These calculated values have been blurred a little, so none is exact

* monoclinic HfO2, one In atom in place of a host Hf atom paired with one Ca atom in place of a host Hf atom at nearest-neighbour distance: approximate HSE06 (remark: the host may rearrange around Ca_Hf–In_Hf(0); the host may rearrange around Ca_Hf–In_Hf(-1)) ε(0/-1) − E_V 0.73 eV